Estimated by a model fitted to DFT

[surrogate HSE06] corundum (Al2O3), Sb on Al's site next to interstitial F: binding energy (positive if they attract) (Fermi level at the valence band's top) = -0.65 eV
[ML-predicted HSE06] rock-salt MgO, complex of Ba on the Mg site and interstitial H: binding energy with pair and constituents neutral = 0.14 eV
[estimated HSE06] wurtzite GaN, 1NN complex of the Ga interstitial with a single Sr atom replacing Ga: binding energy of the 0 complex = 0.98 eV
[ML-predicted HSE06] bulk 2H-WS2, Re atom occupying a W site next to a Na interstitial: reaction energy gain for Re_W(0) + Na_i(+1) → Re_W–Na_i(+1) = -0.08 eV
[ML-predicted HSE06] alpha-quartz SiO2 [P3221], Al on Si's site next to Re on Si's site: binding energy (positive if they attract) (Al_Si(-1) + Re_Si(0) → Al_Si–Re_Si(-1)) = 0.12 eV
[ML-HSE06] monoclinic ZrO2, nearest-neighbour pair of Co at an interstitial site and the V_O defect: energy gain upon v_O(+2) + Co_i(+1) → v_O–Co_i(+3) = 0.18 eV
[ML-predicted HSE06] β-Si3N4, nearest-neighbour pair of the C-on-N substitution and As occupying one Si site: complex binding energy for total charge -2 = -0.2 eV
[ML-HSE06] wurtzite BeO [P63mc], As_Be-Li_Be complex: pair binding energy (As_Be(-1) + Li_Be(-1) → As_Be–Li_Be(-2)) = -0.32 eV
[ML-HSE06] SiGe, ordered as zinc blende (the real alloy is random), Ag_Ge-B_Ge pair: charge-neutral pair binding energy = 0.43 eV
[ML-predicted HSE06] zinc-blende GaSb [F-43m], Be interstitial immediately neighbouring Ti occupying one Ga site: binding energy (positive if they attract) (Fermi level at mid-gap) = 0.27 eV
[ML-estimated HSE06] quartz-type GeO2, Sc_Ge substitution next to a vacant O site: binding energy of the neutral pair = 1.95 eV
[surrogate HSE06] sinoite (Si2N2O), nearest-neighbor pair of a Be atom occupying a Si site and B substituting for Si: binding energy (positive if they attract) (between neutral defects) = 1.27 eV
[ML-predicted HSE06] zircon, ZrSiO4, Cd_Si-O_i pair: association energy for Cd_Si(+1) + O_i(+1) → Cd_Si–O_i(+2) = 0.88 eV
[ML-predicted HSE06] diamond cubic Si [Fd-3m], interstitial Mn next to interstitial vanadium (V, which isn't a vacancy): binding energy (positive if they attract) (Mn_i(0) + vanadium_i(+1) → Mn_i–vanadium_i(+1)) = 1.11 eV
[ML-predicted HSE06] germanium, substitutional C on the Ge site paired with Ag on the Ge sublattice at nearest-neighbour distance: binding energy (positive if they attract) (between neutral defects) = 0.6 eV
[ML-predicted HSE06] 2H-MoS2 [P63/mmc], interstitial F immediately neighbouring Cl substituting for S: energy released by the reaction Cl_S(0) + F_i(-1) → Cl_S–F_i(-1) = 0.26 eV